At the ML-r²SCAN level, the (0001) HfSb surface (space group P63/mmc, hexagonal) shows a work function of 4.72 eV. According to ML-r²SCAN+rVV10, non-crystalline germanium-arsenic-tellurium-sulfur (39 at.% Ge, 22 at.% As, 8 at.% Te and 31 at.% S) (remark: a learned potential made the glass) has a mass density of 4.23 g/cm^3. At the ML-r²SCAN level, amorphous Al2O3 with a crystalline Ti3HfC4 metal gate, interfacial oxygen 7 nm⁻² (remark: a learned potential made the glass; this method failed a lab check) shows an effective metal work function of 4.21 eV. According to ML-r²SCAN+rVV10 with HSE06 band edges, single-layer BiOCl/Al(111) (remark: this method failed a lab check) has a Schottky barrier height for electrons of -0.27 eV. At the ML-HSE06 + spin-orbit coupling level, the GaP0.1875As0.8125–In0.5625Al0.1875Ga0.25P heterointerface, pseudomorphic on GaAs(001) (remark: this method failed a lab check) shows a CBO (In0.5625Al0.1875Ga0.25P − GaAs0.8125P0.1875) of 0.14 eV. According to an ML model of a dielectric-dependent hybrid + spin-orbit coupling, the β-In0.5Al1.5O3–β-Ga2O3 heterointerface, pseudomorphic on β-Al0.75In0.5Ga0.75O3(010) (remark: this method failed a lab check) has a VBO (β-Al1.5In0.5O3 − β-Ga2O3) of -0.28 eV. According to ML-r²SCAN, Si10TeSeO18 (space group P21, monoclinic) has an average electron effective mass of 1.51 mₑ. According to ML-r²SCAN, the (0001) Y3Ni7Ga2 surface (space group R-3m, rhombohedral) has a work function of 3.05 eV. At the ML-HSE06 + spin-orbit coupling level, the ZnTe–In0.6875Al0.3125As0.875Sb0.125 heterointerface, pseudomorphic on In0.125Al0.875Sb(001) (remark: this method failed a lab check) shows a VBO (ZnTe − In0.6875Al0.3125As0.875Sb0.125) of -0.16 eV. At the ML-HSE06 + spin-orbit coupling level, the GaAs–GaP0.25As0.75 heterointerface, pseudomorphic on AlAs0.4375P0.5625(001) (remark: this method failed a lab check) shows a CBO (GaAs0.75P0.25 − GaAs) of 0.14 eV. At the ML-r²SCAN with HSE06 band edges level, the Ni2B/H-terminated diamond(100) interface (remark: this method failed a lab check) shows a Schottky barrier height for electrons of 4.87 eV. At the ML-r²SCAN+rVV10 level, a Fm-3m Cu(111)/P213 OsSi(110) stack (remark: this method failed a lab check) shows an interface separation energy of 3.43 J/m².